Predictions of a model fitted to DFT for real and hypothetical materials (not first-principles results):

MAX-phase Zr2InN(0001)/orthorhombic Sr3Sn2O7(100) interface | ML-r2SCAN+rVV10 (remark: this method failed a lab check) | work of separation 1.57 J/m²
fluorite CaF2(110)/hexagonal Y5Ge3(10-10) interface | ML-r2SCAN+rVV10 (remark: this method failed a lab check) | work of separation 1.29 J/m²
Fm-3m NdS(100) on P-3c1 Mg4Nb2O9(0001) | ML-r2SCAN+rVV10 (remark: this method failed a lab check) | work of separation 1.06 J/m²
Fm-3m ErAs(100) on F-43m YPtSb(110) | ML-r2SCAN+rVV10 (remark: this method failed a lab check) | work of separation 1.27 J/m²
P4/mbm Hf3Ge2(100) on R-3m YOF(0001) | ML-r2SCAN+rVV10 (remark: this method failed a lab check) | work of separation 0.88 J/m²
cubic CdSe(110)/rhombohedral NaHoS2(0001) interface | ML-r2SCAN+rVV10 (remark: this method failed a lab check) | work of separation 0.32 J/m²
P-3m1 MgBr2(0001) on P-1 In4Sn3O12(001) | ML-r2SCAN+rVV10 (remark: this method failed a lab check) | work of separation 0.28 J/m²
Fd-3m ZrMo2(111) on P63mc GaN(10-10) | ML-r2SCAN+rVV10 (remark: this method failed a lab check) | work of separation 3.57 J/m²